Estimated by a model fitted to DFT

We ran ML-HSE06 on substitutional Li on the Zr sublattice next to a Ni atom at an interstitial site in monoclinic ZrO2 (remark: shallow levels aren't counted) and found that its position of the -1/-2 level above the VBM is 2.96 eV.

We ran estimated HSE06 on the nearest-neighbour pair of a single Cl interstitial and a single Al atom replacing Ga in beta-Ga2O3 (space group C2/m) (remark: shallow levels aren't counted) and found that its transition level above valence band (0/-1) is 3.57 eV.

We ran ML-estimated HSE06 on a Be atom at an interstitial site next to an extra, interstitial Mn atom in polar orthorhombic HfO2 (space group Pca21) (remark: shallow levels aren't counted) and found that its energy of the -4/-5 transition above the valence band top is 5.95 eV.

When Mg on C's site next to Se on C's site in C (space group Fd-3m) is calculated with ML-HSE06 (remark: shallow levels aren't counted), the (0/-1) level measured from the valence band maximum is 4.76 eV.

When S on O's site next to interstitial Zr in Hf0.5Zr0.5O2 in hafnia's polar orthorhombic form, with Hf and Zr in alternate (001) planes is calculated with ML-HSE06 (remark: shallow levels aren't counted), the transition level above valence band (+8/+6) is 0.91 eV.

We ran ML-estimated HSE06 on the Ge_Si-N_i pair in β-Si3N4 (remark: shallow levels aren't counted) and found that its transition level above valence band (+2/+1) is 0.3 eV.

When Al on Ge's site next to K on Ge's site in rutile GeO2 is calculated with surrogate HSE06 (remark: shallow levels aren't counted), the +1/0 level relative to the VBM is 0.57 eV.

When one Zr atom in place of a host Sn atom immediately neighbouring a single Sn vacancy in rutile SnO2 (space group P42/mnm) is calculated with surrogate HSE06 (remark: shallow levels aren't counted), the -3/-4 ionization level above the VBM is 2.6 eV.

When a complex of magnesium replacing a silicon atom and substitutional sodium on the silicon sublattice in alpha-quartz SiO2 (space group P3221) is calculated with ML-HSE06 (remark: shallow levels aren't counted), the -1/-2 ionization level above the VBM is 3.97 eV.

When Al in place of one Si atom next to a Co atom at an interstitial site in 4H-SiC is calculated with estimated HSE06 (remark: shallow levels aren't counted), the transition level above valence band (+1/0) is 1.2 eV.

When the Be interstitial with Sn at a site normally held by Ge as its nearest neighbour in zinc-blende SiGe (space group F-43m) (an ordered alloy) is calculated with estimated HSE06 (remark: shallow levels aren't counted), the ε(+2/0) above the valence band maximum is 0.33 eV.

When a nearest-neighbor pair of an extra, interstitial hydrogen atom and silicon on the cadmium site in zinc-blende CdTe is calculated with estimated HSE06 (remark: shallow levels aren't counted), the +3/+1 ionization level above the VBM is 0.48 eV.

When the N_Se-Si_W complex in bulk 2H-WSe2 is calculated with ML-estimated HSE06 (remark: shallow levels aren't counted), the ε(-1/-2) − E_V is 0.85 eV.

We ran surrogate HSE06 on N on O's site next to Sn on Sc's site in bixbyite Sc2O3 (remark: shallow levels aren't counted) and found that its transition level above valence band (+2/+1) is 1.55 eV.

When the Mg vacancy paired with interstitial Ni in rock-salt MgO is calculated with ML-estimated HSE06 (remark: shallow levels aren't counted), the energy of the -1/-2 transition above the valence band top is 5.35 eV.

We ran estimated HSE06 on the nearest-neighbour pair of one Hf atom in place of a host B atom and a single Li interstitial in bulk hexagonal BN (remark: shallow levels aren't counted) and found that its (+2/+1) level measured from the valence band maximum is 2.62 eV.

We ran ML-HSE06 on substitutional Y on the Ga site next to Si substituting for As in zinc-blende GaAs (remark: shallow levels aren't counted) and found that its 0/-1 thermodynamic level (from VBM) is 0.24 eV.

We ran estimated HSE06 on Sr occupying one Hf site paired with the Mg_Si substitutional defect at nearest-neighbour distance in hafnon, HfSiO4 (remark: shallow levels aren't counted) and found that its ε(0/-2) referenced to the valence band edge is 1.41 eV.

When interstitial Na beside Ge in place of one Al atom in α-Al2O3 is calculated with surrogate HSE06 (remark: shallow levels aren't counted), the thermodynamic charge transition level (+2/0) from the valence band is 5 eV.

We ran surrogate HSE06 on Hf on the In sublattice in the first coordination shell of a single Sc atom replacing In in bixbyite In2O3 (space group Ia-3) (remark: shallow levels aren't counted) and found that its energy of the +2/+1 transition above the valence band top is 0.09 eV.

When an extra, interstitial Fe atom beside a Ga atom occupying a Zn site in wurtzite ZnO (space group P63mc) is calculated with surrogate HSE06 (remark: shallow levels aren't counted), the thermodynamic +3/+2 level above the valence band is 0.8 eV.

We ran estimated HSE06 on a C atom occupying a F site next to a missing Ca atom in fluorite CaF2 (remark: shallow levels aren't counted) and found that its transition level above valence band (0/-1) is 5.45 eV.

When a complex of an O_N substitution and interstitial lithium in α-GaN is calculated with surrogate HSE06 (remark: shallow levels aren't counted), the ε(+2/0) referenced to the valence band edge is 3.09 eV.

We ran surrogate HSE06 on F on O's site next to W on Al's site in rhombohedral LaAlO3 (space group R-3c) (remark: shallow levels aren't counted) and found that its thermodynamic charge transition level (+2/+1) from the valence band is 4.3 eV.

We ran surrogate HSE06 on the Fe_Ti substitutional defect with an empty Ti lattice site as its nearest neighbour in anatase TiO2 (space group I41/amd) (remark: shallow levels aren't counted) and found that its transition level for -1/-5 relative to the VBM is 1.99 eV.

When the Cl_i defect adjacent to a single P atom replacing Ga in zinc-blende GaSb (space group F-43m) is calculated with ML-HSE06 (remark: shallow levels aren't counted), the thermodynamic charge transition level (+1/-1) from the valence band is 0.57 eV.

We ran estimated HSE06 on aluminum at a tungsten site paired with sodium at a tungsten site in bulk 2H-WS2 (remark: shallow levels aren't counted) and found that its (-3/-4) level measured from the valence band maximum is 1.5 eV.